Estimates, from a fitted model

# ML-estimated thermal conductivity [W/mK]; ML-estimated nanoindentation hardness [GPa]; ML-estimated Young's modulus [GPa]; ML-estimated Debye temperature [K]
Gd₂.₈₆Pb₀.₁₄Fe₅O₁₂, 3.98 10 178 483
Sb₃AsIn, 1.24 2.0 51 185
GdYbSe₃, 1.10 2.3 75 209
ZnHfSb, 17.6 3.8 138 276
Pb0.34Sr0.66SnO3, 2.08 8.0 199 462
Yb₃Ga₅O₁₂, 5.9 14 223 507
Si₀.₈₅Ge₀.₁₅O₂, 3.86 10 89 534
K₂Cr₂Sb₃, 2.12 2.3 36.9 179
Ag1.99S0.75Te0.25, 0.243 0.42 36.2 152
Ba6FeIN4O, 0.93 3.1 47.0 179
Ta₆Cr₁₀Tl₂Se₃₁, 1.30 3.1 64 211
PCl₅ (phosphorus pentachloride) (P6₃/mmc), 1.29 0.69 11.5 158
CuI₂BiO, 0.61 1.4 37.6 146
K₇NaW₄O₁₆, 1.39 1.9 35.5 247
AgCsI₂, 0.262 0.34 15.0 98.9
CuInSCl₂, 1.26 1.3 38.3 207